Approximate values: calculated results with some random noise added.

For the energy of segregation from the germanium interior to the interface for Se substituting for Ge at the interface between GaAs and the Ge(001) substrate (0.78×10¹⁴ atoms/cm²), the approximate r2SCAN meta-GGA value is -0.36 eV.
Checked the approximate r2SCAN meta-GGA impurity segregation energy (interface minus bulk In0.5Ga0.5As) for tellurium substituted for arsenic at the interface of In0.5Al0.5As grown on In0.5Ga0.5As(001) (1.44×10¹⁴ atoms/cm²) and got 0.08 eV.
The table lists the approximate HSE06 hybrid DFT energy of segregation from the silicon interior to the interface for zinc occupying Ge or Si lattice sites at the interface of Si0.75Ge0.25 on (001)-oriented silicon (1.69×10¹⁴ atoms/cm²) (remark: the alloy is an ordered stand-in) as -0.32 eV.
[approximate r2SCAN meta-GGA] The impurity segregation energy (interface minus bulk Si0.5Ge0.5) for Bi in place of Ge or Si at the interface of Si0.5Ge0.5 on Si(110) (0.6×10¹⁴ per cm²) (remark: the alloy is an ordered stand-in) is about 0.00 eV.
Entry for carbon substituted for arsenic at the interface of In0.5Al0.5As grown on In0.5Ga0.5As(001) (0.72×10¹⁴ atoms/cm²): approximate r2SCAN meta-GGA impurity segregation energy (interface minus bulk In0.5Ga0.5As) = -0.3 eV.
When Bi substituting for Ge or Si at the interface of Ge grown on Si0.25Ge0.75(001) (0.79×10¹⁴ atoms/cm²) (remark: the alloy is an ordered stand-in) is treated with approximate r2SCAN meta-GGA, the energy of segregation from the germanium interior to the interface is 0.07 eV.
At the approximate r2SCAN meta-GGA level, the energy of segregation from the silicon interior to the interface for Zn replacing Ge or Si at the interface between Ge and the Si(110) substrate (1.59×10¹⁴ atoms/cm²) is -0.79 eV.
According to approximate r2SCAN meta-GGA, the impurity segregation energy (interface minus bulk GaP) for interstitial Na at the GaP/Si(001) interface (0.84×10¹⁴ atoms/cm²) equals about -0.1 eV.
For the impurity segregation energy (interface minus bulk Si0.5Ge0.5) for interstitial Cu at the Si0.5Ge0.5/Ge(001) interface (1.55×10¹⁴ atoms/cm²) (remark: another sort of site lies lower; the alloy is an ordered stand-in), the approximate r2SCAN meta-GGA value is about 0.0 eV.
For the impurity segregation energy (interface minus bulk Si0.25Ge0.75) of Al substituting for Ge or Si at the interface of Ge grown on Si0.25Ge0.75(001) (1.59×10¹⁴ atoms/cm²) (remark: the alloy is an ordered stand-in), approximate r2SCAN meta-GGA yields -0.11 eV.
For the impurity segregation energy (interface minus bulk In0.5Ga0.5P) for Be in place of Ga or In at the interface of In0.5Ga0.5P on GaAs(001) (1.56×10¹⁴ per cm²), the approximate HSE06 hybrid DFT value is about -0.3 eV.
